Values estimated by a neural network for real and hypothetical materials (not first-principles results).

Sr2MgRuO6 in Fm-3m
functional: ML-r²SCAN
imaginary part of the dielectric constant due to interband transitions at 5 eV: 2.34

NaLi3Pa3Cu2Cl18 in P21/c
functional: ML-r²SCAN+rVV10
mh* (DOS): 16.4 m₀